Estimates from a network trained on simulations for known or invented materials

formula  space group  functional  predicted Eg (with SOC) [eV]
monoclinic lanthanum nickel germanide (La2NiGe2)  C2/m, monoclinic  ML-r²SCAN  0.0
Ga2NiSiSe6  C2/c  ML-r2SCAN+rVV10  0.6